Surrogate-model predictions

Calculations on a complex of a Cu interstitial and a vanadium interstitial in monoclinic HfO2 [P21/c, no. 14] with estimated HSE06 hybrid DFT (remark: shallow levels aren't counted) yield a transition level above valence band (+3/+2) of 2.98 eV.